Estimated by a model fitted to DFT

β-Ga2O3 in C2/m, Ca_Ga-Te_O pair by ML-HSE06 (remark: shallow levels aren't counted) -> +3/+1 level relative to the VBM 1.34 eV
BN in F-43m, B_N substitution next to substitutional Ni on the B sublattice by ML-predicted HSE06 (remark: shallow levels aren't counted) -> energy of the -3/-4 transition above the valence band top 5.64 eV
crystalline InGaZnO4, with Ga and Zn ordered in rows, Si-on-O substitution adjacent to the Ti_In substitutional defect by ML-predicted HSE06 (remark: shallow levels aren't counted) -> transition level above valence band (+7/+5) 0.9 eV
rock-salt MgO, nearest-neighbour configuration of the F interstitial and Nb occupying one Mg site by estimated HSE06 (remark: shallow levels aren't counted) -> +2/+1 level, VBM-referenced 2.91 eV
cassiterite (SnO2), 1NN complex of substitutional Lu on the Sn site with K on the Sn sublattice by estimated HSE06 (remark: shallow levels aren't counted) -> transition level above valence band (-3/-4) 2.38 eV
quartz-type GeO2, nearest-neighbor pair of a cobalt interstitial and carbon in place of one oxygen atom by ML-estimated HSE06 (remark: shallow levels aren't counted) -> position of the +5/+4 level above the VBM 0.16 eV
zinc-blende GaP, In_Ga substitutional defect with the P monovacancy as its nearest neighbour by surrogate HSE06 (remark: shallow levels aren't counted) -> thermodynamic -1/-2 level above the valence band 2.01 eV
α-quartz SiO2, substitutional S on the O site with Fe substituting for Si as its nearest neighbour by ML-estimated HSE06 (remark: shallow levels aren't counted) -> location of ε(+2/+1) above the valence band edge 0.92 eV